Estimates for ideal, clean interfaces

Task: estimate the ML-estimated r2SCAN+rVV10 result for marcasite-type CuSe₂(101)/α-W(100).
Answer: interfacial work of separation 4.64 J m⁻²

Q: What does ML-estimated r2SCAN+rVV10 give for Pm-3m YZn(100) on Pnma Sn2S3(001) (remark: this method failed a lab check: work of separation)?
A: The interfacial work of separation is 3.82 J m⁻².

Task: estimate the ML-estimated r2SCAN+rVV10 result for rhombohedral BiFeO₃(112̄0)/SiC(110) [F4̄3m].
Answer: interfacial work of separation 3.87 J m⁻²

Task: estimate the ML-estimated r2SCAN+rVV10 result for CaFe2O4-type SrY₂O₄(001)/orthorhombic Sr₂Ta₂O₇(010).
Answer: interfacial work of separation 0.88 J m⁻²

Q: What does ML-estimated r2SCAN+rVV10 give for P6/mmm LaGa2(0001) on P42/ncm AuI(001) (remark: this method failed a lab check: work of separation)?
A: The interfacial work of separation is 2.33 J m⁻².

Q: What does ML-estimated r2SCAN+rVV10 give for orthorhombic Zr₃AlN(021)/orthorhombic V₃B₄(001)?
A: The interfacial work of separation is 4.59 J m⁻².

Task: estimate the ML-estimated r2SCAN+rVV10 result for orthorhombic MgB₄(101)/rhombohedral RbHoSe₂(101̄4).
Answer: interfacial work of separation 1.38 J m⁻²

Q: What does ML-estimated r2SCAN+rVV10 give for cubic Laves phase PrPt₂(110)/α-SnWO₄(010) (remark: this method failed a lab check: work of separation)?
A: The interfacial work of separation is 1.96 J m⁻².

Q: What does ML-estimated r2SCAN+rVV10 give for hexagonal WN(0001)/orthorhombic Co₂Si(001)?
A: The interfacial work of separation is 6.39 J m⁻².

Task: estimate the ML-estimated r2SCAN+rVV10 result for AlB2-type YSi₂(101̄1)/B1 NaI(110) (remark: this method failed a lab check: work of separation).
Answer: interfacial work of separation 0.36 J m⁻²

Q: What does ML-estimated r2SCAN+rVV10 give for CrB-type NiB(111)/hexagonal Ti₂GaC(0001)?
A: The interfacial work of separation is 4.96 J m⁻².

Q: What does ML-estimated r2SCAN+rVV10 give for hexagonal Pt₂Si₃(0001)/orthorhombic ZrGe₂(001)?
A: The interfacial work of separation is 2.4 J m⁻².

Task: estimate the ML-estimated r2SCAN+rVV10 result for orthorhombic Cs₂S₃(010)/rhombohedral NaTmS₂(101̄4).
Answer: interfacial work of separation 0.4 J m⁻²

Q: What does ML-estimated r2SCAN+rVV10 give for tetragonal GeO₂(100)/cubic Mg₃NF₃(100)?
A: The interfacial work of separation is 1.16 J m⁻².

Q: What does ML-estimated r2SCAN+rVV10 give for fcc Pt(111)/α-Ti₃AlC₂(0001)?
A: The interfacial work of separation is 5.98 J m⁻².

Task: estimate the ML-estimated r2SCAN+rVV10 result for orthorhombic CoGe₂(111)/hcp Lu(0001).
Answer: interfacial work of separation 3.27 J m⁻²